Estimated by a model fitted to DFT

| Compound | Functional | Remark | Result |
|---|---|---|---|
| platinum silicide (100)/tricalcium tungstate (001) interface | ML-estimated r²SCAN+rVV10 | this method failed a lab check: work of separation | interface separation energy 2.1 J/m^2 |
| titanium monosilicide (110)/gold (100) interface | ML-estimated r²SCAN+rVV10 | - | interface separation energy 2.66 J/m^2 |
| ditungsten carbide (111)/AlGaN₂ (010) [wurtzite (10-10)] interface | ML-estimated r²SCAN+rVV10 | this method failed a lab check: work of separation | interface separation energy 2.96 J/m^2 |
| film of rhodium (001) on nickel germanide (210) | ML-estimated r²SCAN+rVV10 | this method has passed no lab check, and failed one on pairs that react | work of interfacial separation per unit area 3.77 J/m^2 |
| film of ruthenium aluminide (110) on gallium nitride (112̄0) | ML-estimated r²SCAN+rVV10 | this method failed its lab check | work of interfacial separation per unit area 2.36 J/m^2 |
| AlInN₂ (100) [wurtzite (11-20)]/TcP₃ (100) interface | ML-estimated r²SCAN+rVV10 | - | interface separation energy 2.2 J/m^2 |
| P42/mnm IrO2(100) on Fm-3m VN(100) | ML-estimated r²SCAN+rVV10 | - | interface separation energy 2.36 J/m^2 |
| Im-3m Fe(110) on R-3m KPrTe2(10-14) | ML-estimated r²SCAN+rVV10 | this method failed a lab check: work of separation | interface separation energy 1.48 J/m^2 |
| cubic hafnium oxide (111)/silicon carbide (110) (F4̄3m) interface | ML-estimated r²SCAN+rVV10 | - | interface separation energy 2.25 J/m^2 |
| zinc metagermanate (0001)/disilicon dinitride oxide (010) interface | ML-estimated r²SCAN+rVV10 | - | interface separation energy 2.25 J/m^2 |
| zinc gallate (100)/calcium magnesium nitride (0001) interface | ML-estimated r²SCAN+rVV10 | - | interface separation energy 1.69 J/m^2 |
| film of hafnium (0001) on Sn-terminated titanium tin carbide (0001) | ML-estimated r²SCAN+rVV10 | this method has passed no lab check, and failed one on pairs that react | work of interfacial separation per unit area 3.43 J/m^2 |
| diiron boride (211)/Nb₃Au (100) interface | ML-estimated r²SCAN+rVV10 | - | interface separation energy 4.05 J/m^2 |
| Cr₃C (011)/CuAu (110) interface | ML-estimated r²SCAN+rVV10 | - | interface separation energy 3.75 J/m^2 |
| vanadium nitride (100)/Ti₃Ge (110) interface | ML-estimated r²SCAN+rVV10 | - | interface separation energy 2.7 J/m^2 |
| film of osmium (0001) on TiAl-terminated Ti₃AlC (001) | ML-estimated r²SCAN+rVV10 | this method has passed no lab check, and failed one on pairs that react | work of interfacial separation per unit area 4.48 J/m^2 |
| yttrium pyrogermanate (001)/silver indium oxide (011̄2) interface | ML-estimated r²SCAN+rVV10 | - | interface separation energy 1.13 J/m^2 |
| CaZn₂P₂ (0001)/rhombohedral lanthanum aluminate (101̄1) interface | ML-estimated r²SCAN+rVV10 | - | interface separation energy 0.85 J/m^2 |
| red lead (100)/RuIn₃ (101) interface | ML-estimated r²SCAN+rVV10 | - | interface separation energy 1.46 J/m^2 |
| P4/mmm MnPd(110) on Cmce LaOS(110) | ML-estimated r²SCAN+rVV10 | this method failed a lab check: work of separation | interface separation energy 1.32 J/m^2 |
| potassium (110)/hexagonal niobium nitride (101̄2) interface | ML-estimated r²SCAN+rVV10 | - | interface separation energy 1.34 J/m^2 |
| potassium bismuthide (0001)/lead fluoride (111) interface | ML-estimated r²SCAN+rVV10 | - | interface separation energy 0.37 J/m^2 |
| P21/m TaSe3(001) on P63/mmc NiAs(10-10) | ML-estimated r²SCAN+rVV10 | - | interface separation energy 0.82 J/m^2 |
| vanadium (100)/tungsten diphosphide (010) interface | ML-estimated r²SCAN+rVV10 | - | interface separation energy 4.4 J/m^2 |